Machine-learning estimates, not calculations

With estimated r²SCAN+rVV10, we obtain for an Y₂C(0001)/PtCoO₂(01-12) junction an interface separation energy of 4 J/m^2.
Calculations on a NiSi(011)/Hf₃Te₂(001) junction with estimated r²SCAN+rVV10 yield an interface separation energy of 0.7 J/m^2.
With estimated r²SCAN+rVV10, we obtain for Fm-3m NiSi2(110) on P42/mnm MgH2(110) (remark: this method failed a lab check: work of separation) an interface separation energy of 0.8 J/m^2.
With estimated r²SCAN+rVV10, we obtain for a DyH₂(111)/SnF₃(100) junction (remark: this method failed a lab check: work of separation) an interface separation energy of 2.3 J/m^2.
Calculations on I4/mcm CoSn2(110) on Fm-3m NbN(100) with estimated r²SCAN+rVV10 yield an interface separation energy of 1.3 J/m^2.
Calculations on P-6m2 MoP(10-10) on F-43m BeS(110) with estimated r²SCAN+rVV10 (remark: this method failed a lab check: work of separation) yield an interface separation energy of 0.3 J/m^2.
Calculations on a La₁₀Si₈O₃(10-10)/monoclinic MoO₂(10-1) junction with estimated r²SCAN+rVV10 yield an interface separation energy of 2 J/m^2.
Calculations on a Si(110)/BaSrTi₂O₆(110) [perovskite (100)] junction with estimated r²SCAN+rVV10 yield an interface separation energy of 1.4 J/m^2.
Calculations on a cubic CdS(110)/Bi₂O₂Se(103) junction with estimated r²SCAN+rVV10 yield an interface separation energy of 0.7 J/m^2.
Calculations on P4/ncc Sr3SiO5(100) on Cmcm InPO4(010) with estimated r²SCAN+rVV10 yield an interface separation energy of 1.1 J/m^2.
Calculations on a HfS₂(0001)/KTbS₂(0001) junction with estimated r²SCAN+rVV10 yield an interface separation energy of 0.3 J/m^2.
With estimated r²SCAN+rVV10, we obtain for a TaIr₃(111)/LaCu₂(0001) junction an interface separation energy of 3.7 J/m^2.
With estimated r²SCAN+rVV10, we obtain for a TiNiSn(110)/MgF₂(110) junction an interface separation energy of 0.6 J/m^2.
With estimated r²SCAN+rVV10, we obtain for I4/mmm WSi2(110) on P-3m1 CaZn2As2(10-11) (remark: this method failed a lab check: work of separation) an interface separation energy of 1.5 J/m^2.
Calculations on a B₁₃C₂(0001)/TiAlN₂(001) [rock salt (100)] junction with estimated r²SCAN+rVV10 yield an interface separation energy of 2.7 J/m^2.
Calculations on Pm-3m CoAl(110) on P6/mmm La10Si8O3(10-10) with estimated r²SCAN+rVV10 yield an interface separation energy of 2.5 J/m^2.
With estimated r²SCAN+rVV10, we obtain for Al3Sc(111) on N-ended TaN(11−21) (ε-TaN structure) (remark: this method has passed no lab check, and failed one on pairs that react) a work of interfacial separation per unit area of 2.6 J/m^2.
With estimated r²SCAN+rVV10, we obtain for a monoclinic HfO₂(10-1)/TiS₃(101) junction an interface separation energy of 0.4 J/m^2.
Calculations on a LaRu₂(111)/GeSb₂Te₄(0001) junction with estimated r²SCAN+rVV10 (remark: this method failed a lab check: work of separation) yield an interface separation energy of 1.6 J/m^2.
With estimated r²SCAN+rVV10, we obtain for CaO(110) with a Pd(001) overlayer (remark: this method failed a lab check: a work of adhesion's change between two substrates) a work of interfacial separation per unit area of 1.7 J/m^2.
Calculations on Pd(111) on B-ended MoB2(0001) (rhombohedral MoB2 structure) with estimated r²SCAN+rVV10 (remark: this method has passed no lab check, and failed one on pairs that react) yield a work of interfacial separation per unit area of 3.9 J/m^2.
With estimated r²SCAN+rVV10, we obtain for a ZrRh₃(110)/LaCuO₃(11-20) junction an interface separation energy of 3.9 J/m^2.
With estimated r²SCAN+rVV10, we obtain for a Ti₅Al₂C₃(0001)/hexagonal CdS(10-10) junction (remark: this method failed a lab check: work of separation) an interface separation energy of 2.5 J/m^2.
Calculations on CoSi₂(110) with a Ti(0001) overlayer with estimated r²SCAN+rVV10 (remark: this method has passed no lab check, and failed one on pairs that react) yield a work of interfacial separation per unit area of 4.6 J/m^2.